Surrogate-model predictions (not simulated directly).

compound  space group  case  functional  remark  result
F12NiRh2  P-1  -  ML-r²SCAN+U+rVV10  -  effective hole mass 21.2 m₀
NbAl2V3Pt3C2  P4/mmm  -  ML-DFT (r2SCAN)  -  enthalpy of formation -0.70 eV per atom
AgCsNpS3  Cmcm  -  ML-hybrid DFT (HSE06)  -  optical dielectric constant 5.41
amorphous Te48Si46Ga6  -  -  ML-r²SCAN with HSE06's shift  a learned potential made the glass; this method failed a lab check  predicted optical gap E_opt from Tauc extrapolation 1.09 eV
Cu5Y4Zr  P4/mmm  -  ML-hybrid DFT (HSE06)  -  predicted Eg 0.00 eV
Al5CoLa  P4/mmm  -  ML-DFT (r2SCAN)  -  average linear thermal expansion coefficient at 300 K 11.3 ppm/K
AgMgO4V  Pnma  substitutional lithium on the magnesium site (Li_Mg)  ML-hybrid DFT (HSE06)  further charges may be stable  (0/−) CTL above the VBM 0.43 eV
Nb3Ga/ZrO2 interface  -  -  ML-DFT (r2SCAN)  a learned potential made the glass; this method failed a lab check  effective work function (EWF) 3.98 eV